Machine-learning estimates for possibly hypothetical materials (not first-principles results)

With ML-DFT (r2SCAN), we obtain for In2Ir3PtGe4 (space group P-4m2) an interband ε2 (1.5 eV) of 22.